Estimates, from a fitted model

Table. ML-estimated highest phonon frequency [cm⁻¹].
AgI₂Br: 172
LiEr₀.₇₅Ni₀.₂₅O₂ (lithium erbium nickel oxide): 680
BiSeIO₃ (Pna2₁, no. 33): 722
Ga3Si2Se8Br (C2/c): 496
Mg2CoCl6: 360
AlCoLa₂O₆ (aluminum cobalt lanthanum oxide): 736
CsFeC₂ (cesium iron carbide): 1562
CaO₂ (calcium oxide): 897
Mg₀.₈₇Zn₀.₁₃Ga₂O₄ (magnesium zinc gallium oxide): 740
SiNiN2: 949
Sm₃La₅O₁₂ (samarium lanthanum oxide): 541
LaCoP₂ (lanthanum cobalt phosphide): 372
SiGeSe3: 504
GeAu₂F₈ (I422, no. 97): 688
SnNF: 753
Cs₃SbO₈: 840
Pb₀.₂₁Cd₀.₇₉Br₂ (lead cadmium bromide): 176
Ag₄BeTeO₆: 864
Ba₀.₂Zn₀.₈F₂ (barium zinc fluoride): 538
Ta₄GaC₃ (tantalum gallium carbide): 683
MgPb2SeS6: 440
LiCuC2: 1973
ZrZn2O4: 705
Hg₃WS₅ (mercury tungsten sulfide): 445